Estimates, from a fitted model

For each compound: ML-estimated bulk modulus B [gigapascals]; ML-estimated thermal conductivity [W m⁻¹ K⁻¹]; ML-estimated highest phonon frequency [cm⁻¹]
SrNi3S4 | 78, 2.67, 374
GdTa4RbO12 | 151, 2.14, 900
Tl2As2SeS3 | 19.2, 0.64, 361
Ba2Re3O9 | 149, 4.02, 722
YAl4 | 78, 28.7, 368
SbTeBr (space group #156) | 23.7, 0.98, 185
Ho2W5O13 | 182, 3.87, 822
CS | 4.15, 7.1, 1486
Ho5As4 | 87, 3.74, 217
Au0.1Pd0.9Te2 | 63, 15.4, 185
CuF (space group Fm-3m) | 67, 2.16, 258
K0.6Rb1.4MnO4 | 28.7, 1.35, 868
MgMn4O12Se3 | 81, 1.90, 828
Co3Ge (space group #167) | 189, 24.3, 276
Nb0.01Hf0.99C0.96 | 244, 37.0, 482
Au0.2Pd0.8Te2 | 63, 13.0, 184
TiCuN2 | 185, 13.7, 714
TbRuAs2 | 118, 7.7, 254
CaSO2 | 56, 2.83, 882
Lu2Cr6Ge3O15 | 165, 2.30, 741
Na5SrHO4 | 43.3, 2.60, 1231
Mo2SiO6 | 210, 8.2, 915
IrSe (space group #225) | 169, 20.0, 179
CsAlCO4 | 35.8, 1.72, 1494